Machine-learning estimates for materials that may not exist.

Within ML-HSE06, chlorine incorporated on the oxygen sublattice (ClO) in tetragonal SrWO4 (strontium tungstate) (P4/nbm) (remark: further charges may be stable) is found to have an E(0/+1) - E_VBM of 3.63 eV.

Within ML-r2SCAN+rVV10, amorphous carbon-hydrogen (94 at.% C and 6 at.% H, 3.050 g/cc) (remark: a learned potential made the glass) is found to have a Young's modulus E of 680 GPa.

a (01-11)-oriented trigonal GaZrTaO6 surface (P321) was studied in ML-r2SCAN+rVV10, where its surface energy equals 1.51 J/m^2.

Within ML-r2SCAN, a (11-20)-oriented rhombohedral BPTeSe3 surface (R3m) is found to have a workfunction of 5.18 eV.

Hydrogen at an interstitial site (H_i) in monoclinic Na2PbS2 (C2/c) was studied in an ML model of the study of a defect (r2SCAN+rVV10, against HSE06's band edges) (remark: further charges may be stable), where its mid-gap defect formation energy in the most favourable chemical-potential limit equals 1.35 eV.

the LiGaO2(100)–Ag(001) interface was studied in ML-r2SCAN+rVV10 with HSE06 band edges, where its n-type Schottky barrier equals 2.03 eV.

Mo(110) on In2O3(0001) (corundum structure) was studied in ML-r2SCAN+rVV10 with HSE06 band edges, where its n-type Schottky barrier equals -0.71 eV.

monoclinic RbThAgPo3 (P2_1/m) was studied in ML-r2SCAN+rVV10, where its formation enthalpy equals -0.93 eV per atom.

Within ML-r2SCAN with hybrid band edges, Ge with a Ca2Y2O5 overlayer (remark: a learned potential made the glass; this method failed a lab check) is found to have a conduction band offset (Ca2Y2O5 relative to Ge) of 2.34 eV.

orthorhombic K5Ba3Ge3Pb2Au3S15 (Pmn2_1) was studied in ML-r2SCAN and r2SCAN+rVV10, where its static relative permittivity equals 13.2.

amorphous Si0.28Mg0.27La0.24Ti0.21O1.61 was studied in an ML model of a learned potential, where its density equals 4.12 g/cm³.

Within ML-r2SCAN+rVV10, amorphous Hf0.57Ba0.23Si0.2O1.77 (remark: a learned potential made the glass) is found to have a Young's modulus E of 87 GPa.

Within ML-r2SCAN+rVV10, a (10-14)-oriented trigonal BaSn2Te2 surface (P-3m1) is found to have a workfunction of 4.15 eV.

amorphous Sc0.46Mg0.32Al0.22O1.34 was studied in ML-r2SCAN (remark: a learned potential made the glass), where its formation energy per atom equals -3.25 eV per atom.

Within ML-r2SCAN, a (110)-oriented tetragonal In2SnTe surface (I-42d) is found to have a surface energy of 0.38 J/m^2.

Within ML-r2SCAN, the Ge–Si exchange defect in tetragonal Zr4SiSnGe2 (P4/nmm) (charge: 0) is found to have a total energy change on exchanging the positions of two nearby atoms of -0.06 eV.

Within ML-r2SCAN, the Zn–B exchange defect in orthorhombic Ru3Zn2B2 (Cmmm) (charge: 0) is found to have a total energy change on exchanging the positions of two nearby atoms of 1.68 eV.

hexagonal FrLaCdSi3As6 (P6_3/mmc) was studied in ML-r2SCAN, where its electronic part of the relative permittivity at the r²SCAN level equals 9.5.

Within ML-r2SCAN+rVV10, amorphous Zr48Nb45Hf7 oxide (remark: a learned potential made the glass) is found to have a Young's modulus E of 107 GPa.

Within ML-r2SCAN+rVV10, the LuNbO4(010)/BiPO4(0001) interface (remark: this method failed a lab check) is found to have a W_sep of 0.99 J/m^2.

Within ML-r2SCAN+rVV10, amorphous Se0.6Ge0.19Te0.14As0.07 (remark: a learned potential made the glass) is found to have a formation energy per atom of -0.10 eV per atom.

Nitrogen incorporated on the oxygen sublattice (NO) in orthorhombic Sr4Zn4Si3Ge3O20 (Cmcm) was studied in ML-HSE06 (remark: further charges may be stable), where its E(0/+1) - E_VBM equals 0.40 eV.

Within ML-r2SCAN+rVV10, the Mn2Au(110)/cubic C(110) interface (remark: this method failed a lab check) is found to have a W_sep of 3.89 J/m^2.

Within ML-GW (G0W0 from r2SCAN), hexagonal WSeS (tungsten sulfoselenide) (P-6m2) is found to have an estimated energy gap of 1.17 eV.

Within ML-r2SCAN+rVV10 with HSE06 band edges, Pt3Sn(111) on Hf-ended SrHfO3(101) (orthorhombic perovskite structure) is found to have an n-type Schottky barrier of 3.24 eV.

Within ML-r2SCAN, monoclinic La8Bi8Te6SeSO16 (Cm) is found to have an optical dielectric constant of 9.2.

a film of cubic HfO2(110) on CuInSe2(103) was studied in ML-r2SCAN+rVV10 with HSE06 band edges, where its VBO (HfO2 − CuInSe2) equals -2.84 eV.

Within ML-r2SCAN with HSE06's shift, amorphous Ge58Hf28Al14 oxide (remark: a learned potential made the glass; this method failed a lab check) is found to have an estimated Tauc gap of 4.89 eV.

Within ML-r2SCAN+rVV10 with HSE06 band edges, Cmcm YGe(010) on P63mc ZnO(10-10) (remark: this method failed a lab check) is found to have an n-type Schottky barrier of -0.19 eV.

Sr2Ni3Sc4 (Fmmm) was studied in ML-r2SCAN, where its free-carrier plasma frequency equals 2.25 eV.

Within ML-r2SCAN, the (001) surface of Al2Se3 (P21/c) is found to have an ionisation energy of 6.36 eV.

monoclinic Ac2GaAlO6 (P2_1/m) was studied in ML-r2SCAN, where its electron effective mass equals 0.43 m₀.